A fitted model's guesses for possibly hypothetical materials (not simulated directly).

Calculations on cubic Ga2 Pd4 Sb1 Sr2 in F-43m with ML-r²SCAN yield a θD of 207 K.

Calculations on GaTaO4 in Pnc2 with ML-r²SCAN yield a maximum shear piezoelectric response d_shear of 19 pC/N.

With ML-r²SCAN, we obtain for orthorhombic B10 Ca2 Ni1 in Pbam a bare intraband plasma frequency ħω_p of 1.6 eV.

With ML-r²SCAN+rVV10, we obtain for Sn2(AsF4)F3 in Pnma a vibrational free energy at 1000 K of -363 meV per atom.